Machine-learning estimates for materials that may not exist (not calculations):

Q: What does ML-r²SCAN+rVV10 give for CuSn2Bi3 intermetallic [P3m1, trigonal]?
A: The abs(P(EF)) is 3.2 %.

Task: estimate the ML-r²SCAN with HSE06 band edges result for the C_O defect in Li3SbO4 (lithium orthoantimonate) [P2/c, monoclinic] (optimal growth conditions for forming the defect) (remark: further charges may be stable).
Answer: E_f(q = -1, EF = E_VBM) 9.00 eV

Q: What does ML-r²SCAN give for Cu2CrTiCs2S5 [C2/m, monoclinic]?
A: The longitudinal speed of sound is 3.86 km s⁻¹.

Task: estimate the ML-r²SCAN+rVV10 result for CPO2AsF2 [I-4, tetragonal].
Answer: effective hole mass parallel to the ab plane 3.3 m_0